Values estimated by a neural network for real and hypothetical materials (not simulated directly).

Calculations on the Pnma Co2Si(001)/P63mc InN(10-10) interface with ML-r2SCAN+rVV10 with HSE06 band edges (remark: this method failed a lab check) yield an electron barrier height of -0.7 eV.
Calculations on P63/mmc Sr(0001) on C2/c CaGa4O7(110) with ML-r2SCAN+rVV10 with HSE06 band edges (remark: this method failed a lab check) yield an electron barrier height of 0.1 eV.
Calculations on Pmmn Cu3Ge(001) on Cmce KO(010), fit 2 with ML-r2SCAN+rVV10 with HSE06 band edges (remark: this method failed a lab check) yield an electron barrier height of 2.9 eV.
With ML-r2SCAN+rVV10 with HSE06 band edges, we obtain for Fm-3m Cu(110) on Fddd Sc2Te3(001) (remark: this method failed a lab check) an electron barrier height of 0.1 eV.
With ML-r2SCAN+rVV10 with HSE06 band edges, we obtain for the P4/mmm CoPt(100)/F-43m AlSb(100) interface, lattice match 2 (remark: this method failed a lab check) an electron barrier height of 1.2 eV.
Calculations on the Fm-3m Al(111)/P21/c ZrO2(11-1) interface with ML-r2SCAN+rVV10 with HSE06 band edges (remark: this method failed a lab check) yield an electron barrier height of 1.0 eV.
With ML-r2SCAN+rVV10 with HSE06 band edges, we obtain for the Fm-3m Ni(111)/Cmcm Sr3Sn2O7(100) interface (remark: this method failed a lab check) an electron barrier height of 0.6 eV.
Calculations on the Fm-3m Al(111)/Fd-3m ZnGa2O4(111) interface with ML-r2SCAN+rVV10 with HSE06 band edges (remark: this method failed a lab check) yield an electron barrier height of 0.1 eV.
With ML-r2SCAN+rVV10 with HSE06 band edges, we obtain for I4/mmm In(110) on P21 HfZrO4(001) [ferroelectric hafnia (100)], fit 4 (remark: this method failed a lab check) an electron barrier height of 1.3 eV.
With ML-r2SCAN+rVV10 with HSE06 band edges, we obtain for the I4/m Nb5Se4(110)/Cmce Ta3I7(001) interface (remark: this method failed a lab check) an electron barrier height of 0.4 eV.
Calculations on Fm-3m TaN(100) on Fm-3m KH(100) with ML-r2SCAN+rVV10 with HSE06 band edges (remark: this method failed a lab check) yield an electron barrier height of 0.6 eV.
With ML-r2SCAN+rVV10 with HSE06 band edges, we obtain for the I4/mmm In(001)/Pnma GdScO3(100) interface (remark: this method failed a lab check; 4f levels left out) an electron barrier height of 2.5 eV.
With ML-r2SCAN+rVV10 with HSE06 band edges, we obtain for the Pm-3n Mo3Ge(100)/I-42d ZnSnP2(100) interface (remark: this method failed a lab check) an electron barrier height of 1.0 eV.
With ML-r2SCAN+rVV10 with HSE06 band edges, we obtain for the P63/mmc Ta3AlC2(0001)/Pnma Ca2Sn(100) interface (remark: this method failed a lab check) an electron barrier height of 0.0 eV.
Calculations on P4/mmm BaNb4O6(001) on Fd-3m MgIn2S4(100) with ML-r2SCAN+rVV10 with HSE06 band edges (remark: this method failed a lab check) yield an electron barrier height of 0.3 eV.
With ML-r2SCAN+rVV10 with HSE06 band edges, we obtain for the P63/mmc VP(10-10)/Cc Cu2SnS3(010) interface (remark: this method failed a lab check) an electron barrier height of 0.0 eV.